At the ML-DFT-r2SCAN level, crystalline HfMoC$_2$ on an a-Al$_2$O$_3$ substrate (remark: a learned potential made the glass; this method failed a lab check) shows an effective metal work function of 3.92 eV. According to ML-DFT-r2SCAN, U3Pt on amorphous HfO2 with 2 O/nm² between them (remark: a learned potential made the glass; this method failed a lab check) has an effective metal work function of 3.70 eV. At the ML-DFT-r2SCAN level, largely disordered Rh$_3$Y on an a-ZrO$_2$ substrate (remark: a learned potential made the glass; this method failed a lab check) shows an effective metal work function of 4.08 eV. At the ML-DFT-r2SCAN level, PtLa on amorphous HfO2 with 7 O/nm² between them (remark: a learned potential made the glass; this method failed a lab check) shows an effective metal work function of 3.82 eV. According to ML-DFT-r2SCAN, AlTi on an a-SiO$_2$ substrate (remark: a learned potential made the glass; this method failed a lab check) has an effective metal work function of 4.00 eV. At the ML-DFT-r2SCAN level, Ti$_3$Au on an a-HfSiO$_4$ substrate (remark: a learned potential made the glass; this method failed a lab check) shows an effective metal work function of 4.00 eV. At the ML-DFT-r2SCAN level, crystalline TiN on an a-HfO$_2$ substrate (remark: a learned potential made the glass; this method failed a lab check) shows an effective metal work function of 3.67 eV. According to ML-DFT-r2SCAN, largely disordered Hf$_3$Cu on an a-Al$_2$O$_3$ substrate (remark: a learned potential made the glass; this method failed a lab check) has an effective metal work function of 3.66 eV. According to ML-DFT-r2SCAN, LuTi on amorphous HfSiO4 (remark: a learned potential made the glass; this method failed a lab check) has an effective metal work function of 3.69 eV. At the ML-DFT-r2SCAN level, crystalline Ir$_3$Ru on an a-HfSiO$_4$ substrate, with 4.5 interfacial O atoms per nm² (remark: a learned potential made the glass; this method failed a lab check) shows an effective metal work function of 5.91 eV. At the ML-DFT-r2SCAN level, Rh$_3$Zr on an a-SiO$_2$ substrate (remark: a learned potential made the glass; this method failed a lab check) shows an effective metal work function of 4.29 eV. According to ML-DFT-r2SCAN, IrRh3 on amorphous ZrO2 (remark: a learned potential made the glass; this method failed a lab check) has an effective metal work function of 4.78 eV. At the ML-DFT-r2SCAN level, Hf$_3$Sb on an a-SiO$_2$ substrate (remark: a learned potential made the glass; this method failed a lab check) shows an effective metal work function of 4.00 eV. At the ML-DFT-r2SCAN level, crystalline Ru$_3$Rh on an a-ZrO$_2$ substrate, with 4.5 interfacial O atoms per nm² (remark: a learned potential made the glass; this method failed a lab check) shows an effective metal work function of 5.14 eV. According to ML-DFT-r2SCAN, crystalline Rh on an a-ZrO$_2$ substrate (remark: a learned potential made the glass; this method failed a lab check) has an effective metal work function of 4.87 eV. At the ML-DFT-r2SCAN level, crystalline Nb3W on amorphous HfO2 with 2 O/nm² between them (remark: a learned potential made the glass; this method failed a lab check) shows an effective metal work function of 3.86 eV.